1. C6H10NO5P in P21/m, (10-2) surface: ML-r2SCAN meta-GGA ionization potential (IP) 6.31 eV
2. Ca3TeO2 (010) surface in Cc: ML-r2SCAN+rVV10 ionization potential (IP) 3.96 eV
3. NaScSe2 (10-14) surface in R-3m: ML-r2SCAN meta-GGA ionization potential (IP) 5.27 eV
4. Sr5Ti2N6 (11-1) surface in C2/m: ML-r2SCAN meta-GGA ionization potential (IP) 2.29 eV
5. RbIn2AsS2 in Pccn, (110) surface: ML-r2SCAN meta-GGA ionization potential (IP) 4.65 eV
6. C24H30Fe4O14 in P-1, (210) surface: ML-r2SCAN meta-GGA ionization potential (IP) 4.78 eV
7. Mn3Al2Sn3O12 (110) surface in Ia-3d: ML-r2SCAN+U ionization potential (IP) 5.10 eV
8. CsK2TcO4 (001) surface in I-42m: ML-r2SCAN meta-GGA ionization potential (IP) 1.74 eV